Surrogate-model predictions

Formula, Theory, Interface separation energy [J m⁻²]
Pm-3m NbRh3(111) on P6222 NbSi2(0001), estimated r²SCAN+rVV10, 5.13